1. CdGa10O16 (R3m): ML-r²SCAN modulus of rigidity (G) 70 GPa